Estimates, from a fitted model

For each compound: ML-estimated thermal expansion coefficient α [10⁻⁶/K]; ML-estimated heat of formation [eV/at.]; ML-estimated shear modulus μ [GPa]; ML-estimated Debye temperature [kelvins]
P3c1 Bi2Mn2Zn2O9 is 8.8 -1.6 49.3 361
ErAl2Si2 is 10.8 -0.43 42.9 381
Fe6Te2O15 is 8.0 -1.5 87 573
PdCl4 is 26.4 -0.41 7.8 166
Er2GaAgO5 is 8.0 -2.8 55 350
Nd2(Au2Si)3 is 13.6 -0.61 38.8 216
CaSi3Bi4 is 13.7 -0.16 21.6 178
Mn0.84Cu0.16O is 11.7 -1.8 51 456
Mg3N1.9In0.1 is 11.3 -0.9 77 680
H3P6N11 is 9.4 -0.40 58 629
Zn3Fe2Si3O12 is 6.1 -2.4 76 629
La0.85Nd0.15CO3F is 13.7 -3.0 41.9 418
Zn0.84Ni0.16O is 6.9 -1.7 46.3 427
Co0.85Zn0.15O is 13.0 -1.4 64 490
BaP2O4 is 15.9 -2.6 19.5 288
HoY0.05Gd1.95BrO4 is 10.3 -3.6 44.8 312
Rb3Cd2Br7 is 29.5 -1.6 8.2 143
Hf6Si2B is 8.2 -0.71 102 343
Mn3GeSe0.075S0.675 is 17.4 -0.36 53 359
Co3CrO6 is 12.1 -1.5 44.7 441
Cu12Gd4S13 is 13.2 -1.0 33.9 284
Cd0.07SPb0.93 is 20.9 -0.50 27.5 190
Mn0.91Cu0.09O is 11.8 -1.9 54 469
Na2TiO3 is 17.9 -2.7 34.4 469